Machine-learning estimates, not calculations

With estimated r2SCAN, we obtain for the interstitial Co atom, q = -1 in silicon a migration enthalpy of 0.35 eV.
Calculations on C on the O site paired with a O vacancy, q = -2 in HfO2 (monoclinic) with surrogate r2SCAN yield a long-range migration barrier of 3.25 eV.
With estimated HSE06, we obtain for Mn(i) carrying total charge +4 in GeO2 (α-quartz) a migration enthalpy of 0.86 eV.
With ML-estimated r2SCAN, we obtain for the F interstitial in charge state -1 in TiO2 (anatase) a diffusion barrier of 0.56 eV.
With surrogate HSE06, we obtain for Ag_int, q = 0 in ZrO2 (monoclinic) a migration energy of 1.96 eV.
Calculations on Fe hopping via vacancies in Sc2O3 [Ia-3] (bixbyite, on Sc's site, paired with a vacancy of Sc, charge -2) with ML-HSE06 yield an energy barrier for diffusion (excluding formation) of 2.42 eV.
With surrogate r2SCAN, we obtain for As on Rh moving with a neighbouring V_Rh in Rh [Fm-3m] (fcc) a migration enthalpy of 1.37 eV.
Calculations on Ge interstitial with charge +2 in GaSb [F-43m] (zinc-blende) with ML-r2SCAN yield a migration barrier of 1.13 eV.
Calculations on Te_i in charge state +6 in rock-salt MgO with ML-estimated r2SCAN yield an activation energy for migration of 4.38 eV.
With ML-estimated r2SCAN, we obtain for the Ni interstitial with charge +1 in garnet Y3Al5O12 a migration barrier of 0.51 eV.
Calculations on interstitial P diffusion in HfZrO4 [Pc] (ordered ferroelectric, charge +3) with surrogate r2SCAN yield an energy barrier for diffusion (excluding formation) of 1.5 eV.
Calculations on Cl on O moving with a neighbouring V_O [-1] in Al2O3 (corundum) with surrogate r2SCAN yield a kinetic barrier to long-range diffusion of 5.25 eV.